Estimates for ideal, clean interfaces

Formula	Functional	Remark	Work of separation [J/m²]
Zr5Te4(100) [I4/m]/CoGa(110) [Pm-3m] interface	estimated r2SCAN+rVV10	-	1.02
Hf(10-11) [P63/mmc]/Sr(10-10) [P63/mmc] interface	estimated r2SCAN+rVV10	-	1.71
I4/mmm Th2N2Te(101) on I-42d AgInSe2(101)	estimated r2SCAN+rVV10	-	0.96
FeCo(110) [Pm-3m]/NiS(11-20) [R3m] interface	estimated r2SCAN+rVV10	-	3.1
P6/mmm YbSi2(10-11) on R-3m Ba3As2O8(01-12)	estimated r2SCAN+rVV10	this method failed a lab check: work of separation	0.9
CuPd(110)/V-ended SrVO3(001) (cubic perovskite structure) stack	estimated r2SCAN+rVV10	this method has passed no lab check, and failed one on pairs that react	1.47
I4/mcm TiSb2(101) on Cmc21 Bi2GeO5(100)	estimated r2SCAN+rVV10	this method failed a lab check: work of separation	1.52
P63/mmc NiSb(10-10) on P63/mmc Sm(0001)	estimated r2SCAN+rVV10	-	2.51